Properties predicted by machine learning for real and hypothetical materials:

crystal & space group & case & theory & E_form [eV] \\
\hline
rhombohedral Be2Fe2GeSiO8 & R3 & neutral Va_Si center, under silicon-rich conditions & ML-r²SCAN & 7.2 \\
Ba2ZnSb & Amm2 & neutral Sb vacancy, Sb-rich & ML-r2SCAN+rVV10 & 3.3 \\
hexagonal SrLaPd4Al2 & P-6m2 & neutral Va_La center, under lanthanum-rich conditions & ML-r²SCAN & 3.8 \\
rhombohedral KUO2(NO3)3 & R-3c & neutral Va_O center, under oxygen-rich conditions & ML-r²SCAN & 1.1 \\
triclinic Ba2PaWO6 & P-1 & neutral Va_O center, under oxygen-rich conditions & ML-r²SCAN & 6.2 \\
monoclinic Sr3CoNb2O9 & C2/m & neutral Va_Co center, under cobalt-rich conditions & ML-r²SCAN & 3.1 \\
monoclinic BiCd2Cl7 & P2_1 & neutral Va_Cl center, under chlorine-rich conditions & ML-r²SCAN & 2.9 \\
trigonal hafnium disulfide & P-3m1 & neutral Va_S center, under sulfur-rich conditions & ML-r2SCAN+rVV10 & 4.1 \\
tetragonal Ba2LaBiO6 & I4/m & neutral Va_O center, under oxygen-rich conditions & ML-r²SCAN & 2.7 \\
Ce3CuGeS7 & P1 & neutral S vacancy, S-rich & ML-r2SCAN+rVV10 & 2.0 \\
rhombohedral Sc3Ti4WN8 & R-3m & neutral Va_Sc center, under scandium-rich conditions & ML-r²SCAN & 3.6 \\
orthorhombic zinc silicate & Pnma & neutral Va_O center, under oxygen-rich conditions & ML-r2SCAN+U & 5.3 \\